Rough figures, taken from calculations and perturbed at random.

For the vacancy formation energy of diffusion of the Pd_{Al}-V_{Al} complex in fcc Al (Fm3̄m), approximate DFT (r2SCAN) yields about 0.74 eV.
Note that the approximate r²SCAN+rVV10 with HSE06 band edges electron barrier from the lower sheet into the upper for the MoSTe/ZrSe₂ vdW heterojunction (remark: unreliable, as it has next to no gap) is 1.1 eV.
Applied to a Ca substitutional on Zr complexed with a Cl substitutional on O in monoclinic O₂Zr, approximate hybrid DFT (HSE06) gives the transition level above valence band (-1/-2) as about 4.97 eV.
Here the work of separation for monoclinic As₂Te₃(100) with a hexagonal Mg(101̄0) overlayer (remark: this method failed a lab check: work of separation) is given by approximate r²SCAN+rVV10 as 1.3 J/m².
Question: For an Al substitutional on Hf complexed with an Al substitutional on Hf in polar orthorhombic HfO₂ (Pca2₁) (remark: the host may rearrange around Al_Hf–Al_Hf(0)), what is the transition level above valence band (0/-2) in approximate hybrid DFT (HSE06)? Answer: 2.0 eV.
Entry for C in place of Ge or Si at the interface of Si0.5Ge0.5 on Si(110) (1.19×10¹⁴ per cm²) (remark: the alloy is an ordered stand-in): approximate DFT (r2SCAN) energy relative to the main interface site (in place of Si, in the first atomic layer of Si) = about 0.01 eV.
The short answer is that the approximate hybrid DFT (HSE06) binding energy (positive if they attract) (Fermi level at the valence band's top) for Al on Ga's site next to Li on Zn's site in InGaZnO4 (P2/m, an ordered alloy) is about -0.51 eV.
With the approximate DFT (r2SCAN) functional, the segregation energy (from the interior of Si) for interstitial Li at the GaP/Si(001) interface (1.69×10¹⁴ cm⁻²) works out to about -0.02 eV.
